Surrogate-model predictions

compound & theory & remark & interfacial work of separation [J/m2] \\
\hline
film of monoclinic Pt$_{6}$Si$_{5}$(001) on cubic LaTe(100) & ML-predicted r2SCAN+rVV10 & - & 1.93 \\
film of tetragonal WSi$_{2}$(001) on cubic RbCaF$_{3}$(100) & ML-predicted r2SCAN+rVV10 & this method failed a lab check: work of separation & 0.61 \\
Pm-3n Nb3Ge(100) on P-3m1 La2O3(01-11) & ML-predicted r2SCAN+rVV10 & this method failed a lab check: work of separation & 1.6 \\
film of tetragonal Hf$_{3}$Si$_{2}$(110) on pyrochlore Lu$_{2}$Sn$_{2}$O$_{7}$(110) & ML-predicted r2SCAN+rVV10 & this method failed a lab check: work of separation & 3.97 \\
Fm-3m SnTe(100) on Pnma Ca2Sn(100) & ML-predicted r2SCAN+rVV10 & - & 1.1 \\
film of 413 MAX phase AlTi$_{4}$N$_{3}$(0001) on rhombohedral MnTiO$_{3}$(0001) & ML-predicted r2SCAN+rVV10 & this method failed a lab check: work of separation & 3.45 \\
film of pyrite-type PdAs$_{2}$(110) on cubic YB$_{6}$(110) & ML-predicted r2SCAN+rVV10 & - & 1.99 \\
R-3m RbTmO2(0001) on Pbcm TlF(001) & ML-predicted r2SCAN+rVV10 & - & 0.31 \\